Calculated results with some random noise added

With approximate HSE06, we obtain for a hydrogen atom at an interstitial site beside substitutional silver on the silicon sublattice in silicon a pair binding energy at total charge 0 of 1.39 eV.